Estimates, from a fitted model

For each compound: ML-estimated Debye temperature [K]; ML-estimated melting temperature T_m [K]; ML-estimated thermal conductivity k [W/(cm K)]
LaRu3.2Mn0.8Sb12 [Im-3, no. 204], 268, 1311, 0.0188
B2NdNi2, 384, 1650, 0.189
Co2K2O3 [Pnma, no. 62], 293, 1257, 0.0243
PdBr4 [Im-3m], 132, 444, 0.0158
Al2Co2Sm, 389, 1545, 0.247
MoC, 756, 2913, 1.30
La5Sn2O2, 224, 1812, 0.099
NbNiSn, 322, 1543, 0.067
GePdSe [P213, no. 198], 304, 1168, 0.0371
BaCuSmTe3, 179, 1437, 0.0092
F2La, 312, 1637, 0.138
Bi2Na, 123, 697, 0.228
As12NbOs4, 370, 1647, 0.0404
Li0.5Lu0.5, 196, 1009, 0.362
AgLa3, 148, 991, 0.0470
BaCa4O7Sb4, 276, 1504, 0.069
Al3Ge4Mn3Tm5, 311, 1657, 0.0368
HfNi2Sb, 267, 1772, 0.110
AuB2Ce2CsSn, 201, 1389, 0.0138
Ge12Nd3Pt4 [P63/mmc, no. 194], 266, 1365, 0.116
Cr2SnV, 378, 1567, 0.072
BGe3La5, 239, 1602, 0.0119
Ca2MgP2, 415, 1646, 0.0296
BaO4RuSr, 405, 1773, 0.052
CoIn8Lu2, 210, 1154, 0.376
HfPd0.2Pt0.8Bi2, 159, 1268, 0.0376
BIn2Pt, 246, 1137, 0.243
EuHO, 309, 1357, 0.0327
Mn2P2Se, 360, 1256, 0.0499
Mn2.14V0.01Ir5Si2, 285, 1770, 0.094
Te4Zn2O, 192, 878, 0.0094